Estimated by a model fitted to DFT

When a K interstitial adjacent to Li incorporated on the Ga sublattice in β-gallium sesquioxide (space group C2/m) is calculated with ML-estimated HSE06, the complex binding energy for (Li_Ga–K_i)[0] from Li_Ga[1-] + K_i[1+] (energy cost of separating the pair) is 1.17 eV. We ran ML-predicted HSE06 on Se incorporated on the O sublattice adjacent to La incorporated on the Be sublattice in bromellite (beryllium monoxide) and found that its complex binding energy for (La_Be–Se_O)[3+] from La_Be[1+] + Se_O[2+] (energy cost of separating the pair) is -0.21 eV.